We used a machine-learned model to estimate what the named method would give for every value below; these are not calculations or measurements. Some random noise has been added.

ML-predicted r2SCAN+rVV10 relaxed separation work for an interface holding 0.20 ML of boron between TiAl (101) and rhombohedral trifluoride-type AlF$_3$ (01$\bar{1}$2) (remark: this method failed a lab check: a work of adhesion's change between two substrates): 1.02 J/m².
With ML-predicted r2SCAN+rVV10, the work of adhesion (energy per area to part the interface into relaxed surfaces, leaving the impurity where the energy is lower) for Cu (111)/zircon-type HfSiO$_4$ (100) with hydrogen impurities at 1.4e15 cm⁻² between film and substrate (remark: this method failed a lab check: a work of adhesion's change between two substrates) is about 0.60 J/m².
This section concerns Cu (001) on FeSi-type CoSi (110) with 7.4 chlorine atoms per square nanometre trapped beneath the film (remark: not checked against measurements), whose work of separation (relaxed, with the impurity staying on whichever surface gives the lower energy) in ML-predicted r²SCAN is about 0.2 J/m².
With exchange and correlation described by ML-predicted r2SCAN+rVV10, the relaxed work of separation (cost per unit area of detaching the film, with the impurity on the more favourable face) for cubic perovskite-type KTaO$_3$ (110) covered first with nitrogen at an areal density of 8.9 nm^-2 and then with Rh (111) (remark: this method failed a lab check: a work of adhesion's change between two substrates) is about 0.5 J/m².
Method: ML-predicted r2SCAN+rVV10; property: work of adhesion (energy per area to part the interface into relaxed surfaces, leaving the impurity where the energy is lower); structure: the interface between Bi (0001) and Sc-ended aluminium diboride-type ScB$_2$ (0001) containing 6.3e14 chromium atoms per square centimetre (remark: this method has passed no lab check, and failed one on pairs that react); value: 2.16 J/m².
In this work, the relaxed work of separation (impurity left on the energetically preferred surface) for the In (101)/Co2Si-type Ni$_2$Si (210) interface after the addition of 2.4 atoms/nm² of phosphorus (remark: not checked against measurements) at the ML-predicted r²SCAN level is 1.33 J/m².
The predicted relaxed work of separation for Rh (111) on monoclinic tungsten trioxide-type WO$_3$ (010) with an amount of carbon equivalent to 0.76 ML trapped beneath the film (remark: not checked against measurements), using ML-predicted r²SCAN, is 0.2 J/m².
ML-predicted r2SCAN+rVV10 relaxed work of separation (cost per unit area of detaching the film, with the impurity on the more favourable face) for the Rh (111)/rutile-type OsO$_2$ (101) interface with 8.2e14 manganese atoms per square centimetre (remark: this method has passed no lab check, and failed one on pairs that react): about 4.2 J/m².
In the case of Pd (001) bonded to TaN-ended TaN (10$\bar{1}$1) (tungsten carbide type) with 13.3 oxygen atoms per square nanometre in between (remark: not checked against measurements), the relaxed work of separation (cost per unit area of detaching the film, with the impurity on the more favourable face) from ML-predicted r²SCAN is about 0.53 J/m².
The work of separation (relaxed, with the impurity staying on whichever surface gives the lower energy) obtained with ML-predicted r2SCAN+rVV10 for matlockite-type LaOCl (001) coated with Mo (110), with 3.6e14 sulfur atoms per square centimetre at the boundary (remark: this method failed a lab check: a work of adhesion's change between two substrates) is 0.4 J/m².
For the interfacial work of separation (both surfaces relaxed, impurity retained by the one that binds it more strongly) for Ir (111) in contact with Sr-ended orthorhombic perovskite-type SrHfO$_3$ (010) across an interface containing 2.0 atoms of carbon per square nanometre (remark: this method failed a lab check: a work of adhesion's change between two substrates), the ML-predicted r2SCAN+rVV10 value is 1.3 J/m².
Note that the ML-predicted r²SCAN work of separation (relaxed separated slabs minus the joined interface, per unit area, with the impurity on its preferred side) for Zn (0001) in contact with anti-CdI2-type Ta$_2$C (01$\bar{1}$2) across an interface containing 4.4e14 chromium atoms per square centimetre (remark: not checked against measurements) is about 3.11 J/m².
Within ML-predicted r²SCAN, the impurity-modified work of separation for the Mo (110)/rhombohedral perovskite-type LaAlO$_3$ (10$\bar{1}$0) stack with 13.6 atoms/nm² of boron between the layers (remark: not checked against measurements) comes to 0.97 J/m².
The ML-predicted r2SCAN+rVV10 functional places the relaxed film-substrate work of separation for Ag (111)/SrO-ended cubic perovskite-type SrTiO$_3$ (001) with chlorine at a dose of 1.1e15 cm^-2 between film and substrate (remark: this method failed a lab check: a work of adhesion's change between two substrates) at 0.9 J/m².
For a system consisting of CrB-type VB (111) covered first with 2.3e14 hydrogen atoms per square centimetre and then with Sc (0001) (remark: this method has passed no lab check, and failed one on pairs that react), the ML-predicted r2SCAN+rVV10 relaxed film-substrate work of separation is 3.67 J/m².
With ML-predicted r²SCAN, the work of separation for the interface between Pt (001) and delafossite-type PtCoO$_2$ (11$\bar{2}$0) containing 5.8e14 atoms/cm² of chlorine (remark: not checked against measurements) is about 0.65 J/m².
If you need the work of separation (relaxed, with the impurity staying on whichever surface gives the lower energy) for the Ta (110)/HfO$_2$ (001) (baddeleyite type) interface after the addition of fluorine impurities at 1.0e15 cm⁻² (remark: this method failed a lab check: a work of adhesion's change between two substrates), ML-predicted r2SCAN+rVV10 gives about 1.6 J/m².
